Predictions of a model fitted to DFT for real and hypothetical materials (not first-principles results).

At the ML-r2SCAN meta-GGA level, Zn₂Ga₃CrS₈ (space group R-3m, #166) shows a transverse sound velocity of 3.22 km/s.
At the ML-r2SCAN meta-GGA level, Pb₂GaSnS₅ (space group Cmc2₁, #36) shows a transverse sound velocity of 1.70 km/s.
At the ML-r2SCAN meta-GGA level, Ca₂CoGa₂ (space group P-1, #2) shows a transverse sound velocity of 2.50 km/s.
According to ML-r2SCAN meta-GGA, La₃Mg₃GaPt₂ (space group P-62m, #189) has a transverse sound velocity of 1.92 km/s.
At the ML-r2SCAN meta-GGA level, Os3As4S2 (space group P21/c) shows a transverse sound velocity of 3.48 km/s.
According to ML-r2SCAN+U, LiV3O8 (space group P1) has a transverse sound velocity of 3.03 km/s.
According to ML-r2SCAN meta-GGA, La₃Cr₂Zn₄ (space group C2/m, #12) has a transverse sound velocity of 1.92 km/s.
According to ML-r2SCAN+rVV10, Ti₃Ge₁₀Mo₃S₂₄ (space group C2/c, #15) has a transverse sound velocity of 2.30 km/s.
At the ML-r2SCAN meta-GGA level, CaAl₂Pt₃ (space group P6/mmm, #191) shows a transverse sound velocity of 2.73 km/s.
At the ML-r2SCAN meta-GGA level, CaSc7Nb8Si8 (space group P4mm) shows a transverse sound velocity of 3.32 km/s.
At the ML-r2SCAN+rVV10 level, ScIn₃As₅S₇ (space group Amm2, #38) shows a transverse sound velocity of 2.00 km/s.
According to ML-r2SCAN meta-GGA, Y₄IrAu₃ (space group P4/mmm, #123) has a transverse sound velocity of 1.78 km/s.